V2Ni3O8 (R-3m, no. 166), O vacancy hopping, ion charge: -2, path: the easiest; ML-r²SCAN+U on a learned potential's paths; activation energy for migration: 1.01 eV